Estimates, from a fitted model

For each compound: ML-estimated formation enthalpy [eV/atom]; ML-estimated highest phonon frequency [THz]; ML-estimated mean atomic volume [Å³]; ML-estimated thermal conductivity λ [W/(m K)]
SrY2S4 | -2.44 9.78 24.1 2.23
Au2Cl8Pt | -0.41 12.0 25.2 1.20
TmP | -1.74 7.12 21.8 9.8
Li0.5Sn0.65Si0.35O2 | -2.38 28.7 11.77 3.93
LaNi | -0.27 4.62 22.9 19.1
Li6MgO4 | -2.25 18.6 8.74 9.2
BeSb (space group Pbca, orthorhombic) | -0.02 13.7 19.03 13.5
F4KTb | -4.01 12.2 15.05 3.29
Li2.652Na0.468PS4 | -1.10 18.4 19.49 1.57
K6Si3Te3P8 | -0.65 18.2 28.9 1.23
CdH2 | 0.17 42.2 12.43 3.70
Ba5Sb3 | -1.16 3.99 42.1 0.85
Cl2Cu2Se | -0.53 8.42 21.0 0.79
MoSeO4 | -1.44 27.8 14.32 2.53
Ba3Pb9Ru2Y | -0.46 5.37 30.0 4.00
S0.9Se0.1 | -0.02 14.8 25.6 1.69
Li10Zr7 | 0.04 10.6 20.7 17.9
Sb3Te | -0.08 4.90 30.8 1.10
Ge3Nb4O13 | -2.41 26.3 12.52 2.24
Nd2S7Sn2 | -1.40 10.4 22.1 1.06
IO5Rb3 | -1.32 22.4 19.59 0.99
Mg0.4Cu0.6SO4 | -1.69 38.4 11.47 2.99
Ba1.5Sr0.5SnO4 | -2.75 20.7 15.90 2.41